Output of a DFT surrogate for possibly hypothetical materials:

- As₀.₄₇Se₀.₄₁Ge₀.₁₂ glass: ML-r²SCAN+rVV10 (remark: a learned potential made the glass) density 4.48 g/cm³
- CaZr electrode on amorphous zirconia, with 7 O/nm² at the interface: ML-r2SCAN meta-GGA (remark: a learned potential made the glass) unrelaxed work of separation 3.45 J/m²
- As₄Be₂SiSn in I4̄, no. 82, point defect Ga_Si: an ML model of the study of a defect (r²SCAN, against HSE06's band edges) (remark: further charges may be stable) defect's formation energy in mid-gap, under the growth that favours it -0.22 eV
- Co₂MgMoO₁₈Pb₆Te₂ in Fm3̄m, no. 225, (211) slab: ML-r²SCAN+U+rVV10 ionization potential 5.67 eV
- nickel disilicide (110) contact to monolayer hafnium diselenide: ML-r²SCAN+rVV10 with HSE06 band edges (remark: this method failed a lab check) electron barrier 0.30 eV
- barium lanthanum oxynitride glass (La/(Ba+La) = 0.4, N/(N+O) = 0.3): ML-r²SCAN with HSE06's shift (remark: a learned potential made the glass; this method failed a lab check) predicted Tauc gap 2.56 eV
- strontium yttrium oxide (100)/calcium titanate (001) heterojunction: ML-r²SCAN+rVV10 with HSE06 band edges valence offset (film less substrate) 0.64 eV
- R-3m Ca2PI(10-14) on Pbam Bi2Al4O9(010): ML-r²SCAN+rVV10 (remark: this method failed a lab check) work of separation 0.63 J/m²